Values estimated by a neural network for real and hypothetical materials.

We ran ML-r²SCAN+rVV10 with HSE06 band edges on monolayer PtS2 on TaC(100) (remark: this method failed a lab check) and found that its electron barrier is 0.75 eV. We ran ML-r²SCAN+rVV10 with HSE06 band edges on the TaN(110)/WSSe monolayer (Se side down) contact (remark: this method failed a lab check) and found that its electron barrier is 0.63 eV. We ran ML-r²SCAN+rVV10 with HSE06 band edges on the Y(0001)/GaS monolayer contact (remark: this method failed a lab check) and found that its electron barrier is 1.59 eV. When the WSi$_2$(110)/PtSe$_2$ monolayer contact is calculated with ML-r²SCAN+rVV10 with HSE06 band edges (remark: this method failed a lab check), the electron barrier is 0.91 eV. When the Mg(10$\bar{1}$0)/ZrSe$_2$ monolayer contact is calculated with ML-r²SCAN+rVV10 with HSE06 band edges (remark: this method failed a lab check), the electron barrier is 0.21 eV. We ran ML-r²SCAN+rVV10 with HSE06 band edges on monolayer GeS on NiSi2(111) (remark: this method failed a lab check) and found that its electron barrier is 1.12 eV. When monolayer SnS on ZrC(100) is calculated with ML-r²SCAN+rVV10 with HSE06 band edges (remark: this method failed a lab check), the electron barrier is 1.19 eV. We ran ML-r²SCAN+rVV10 with HSE06 band edges on the TiN(110)/SnSe monolayer contact (remark: this method failed a lab check) and found that its electron barrier is 0.80 eV. When the VN(100)/PtSe$_2$ monolayer contact is calculated with ML-r²SCAN+rVV10 with HSE06 band edges (remark: this method failed a lab check), the electron barrier is 0.52 eV. When the Ta(110)/SnS monolayer contact is calculated with ML-r²SCAN+rVV10 with HSE06 band edges (remark: this method failed a lab check), the electron barrier is 1.01 eV. When the Nb(110)/MoTe$_2$ monolayer contact is calculated with ML-r²SCAN+rVV10 with HSE06 band edges (remark: this method failed a lab check), the electron barrier is 0.62 eV. We ran ML-r²SCAN+rVV10 with HSE06 band edges on monolayer Sb2Te3 on Zn(10-10) (remark: this method failed a lab check) and found that its electron barrier is -0.15 eV. We ran ML-r²SCAN+rVV10 with HSE06 band edges on the Sb(01$\bar{1}$2)/WSSe monolayer (S side down) contact (remark: this method failed a lab check) and found that its electron barrier is 0.38 eV. We ran ML-r²SCAN+rVV10 with HSE06 band edges on the W(111)/SnSe monolayer contact (remark: this method failed a lab check) and found that its electron barrier is 0.72 eV. We ran ML-r²SCAN+rVV10 with HSE06 band edges on the Cu$_3$Au(111)/ZrSe$_2$ monolayer contact (remark: this method failed a lab check) and found that its electron barrier is 0.23 eV.